Rough figures, taken from calculations and perturbed at random.

We report the approximate r2SCAN segregation energy from bulk Si for H as an interstitial at the interface of Si0.75Ge0.25 on Si(001) (0.84×10¹⁴ per cm²) (remark: the alloy is an ordered stand-in) as -0.02 eV.
The change in electron barrier height (ΔΦB,n) obtained with approximate HSE06 (VASP, unrelaxed) for sample 2 of the contact of amorphous Ti0.33(Si,Ge)0.67 on Si0.5Ge0.5 with Ge replaced by P at plane 4, site 4 (1 Ge and 3 Si neighbours) is -1.04 eV.
At the approximate HSE06+SOC level, the E_seg (bulk → site) for B in a void of the film (site 3, with 1 Ti, 2 Ge and 1 Si as neighbours) at a contact of amorphous Ti0.50(Si,Ge)0.50 on Si0.5Ge0.5, sample 4 is -0.85 eV.
For the B–vacancy complex (B_C–V_C) in diamond (C), we find the approximate HSE06 E_bind (neutral defects, energy released on pairing) to be 3.33 eV.
The predicted E_bind ((C_O–Ca_Zr) (q = -1) from C_O (q = +1) + Ca_Zr (q = -2), energy released on pairing) for the C–Ca complex (C_O–Ca_Zr) in monoclinic ZrO2 (P2_1/c), using approximate r2SCAN, is 0.50 eV.
In approximate r2SCAN+rVV10 with HSE06 band edges, the conduction band lineup (InN measured from RbHoS2) associated with RbHoS2(0001) covered by InN(0001)A (remark: 4f levels left out) is -2.8 eV.
In this work, the ε(+1/+2) − Ev for the N–Si complex (N_O–Si_Y) in cubic Y2O3 (Ia-3) at the approximate PBE0 level is about 2.32 eV.
The approximate r2SCAN+rVV10 with HSE06 band edges value of the conduction band lineup (GeO2 measured from Ga2Te5) for Ga2Te5(121) covered by tetragonal GeO2(101) is about -0.3 eV.
Approximate HSE06 predicts the max. ETS over solute jumps for Sb migration by the vacancy mechanism in AlAs (F-43m, zinc-blende, on As's site, paired with a vacancy of As, charge +1) (remark: The lowest form's or the saddle's largest moves, in the smaller cell and then in HSE06, add up to over 0.8 Å, so HSE06's value is less sure) to be about 2.44 eV.
Using approximate r2SCAN+rVV10, we find that the interfacial work of separation for BaHfN2(001)/ScPO4(110) is 0.50 J/m².
Result for interstitial Li at the Ge/Si(001) interface (0.84×10¹⁴ atoms/cm²), approximate r2SCAN level, segregation energy from bulk Ge: about -0.04 eV.
According to approximate r2SCAN, the ε(0/+2) − Ev for the F–Si complex (F_O–Si_Y) in cubic Y2O3 (Ia-3) equals 3.0 eV.
For a CdPSe3/MoS2 van der Waals heterostructure, the conduction band lineup (CdPSe3 measured from MoS2) expected from approximate r2SCAN+rVV10 with HSE06 band edges is about 0.0 eV.
For the energy of an interstitial in bulk Si relative to the main interface site for N in place of Ge or Si at the interface of Si on Si0.75Ge0.25(001) (1.66×10¹⁴ per cm²) (remark: another sort of site lies lower; the alloy is an ordered stand-in; a nearly equal site gives another shift), the approximate r2SCAN value is about -0.31 eV.
The approximate PBE0 data give the ε(0/+1) − Ev for the Zn–vacancy complex (Zn_Al–V_Al) in wurtzite AlN (P6_3mc) (remark: Zn_Al–v_Al(+1) can rearrange into a lower defect; Zn_Al–v_Al can rearrange into a lower defect) as 0.78 eV.
For the Li–S complex (Li_Al–S_N) in wurtzite AlN, approximate r2SCAN gives the lowest energy found at a separation of 4.37 Å relative to the nearest-neighbor pair (charge state -1) as 1.22 eV.
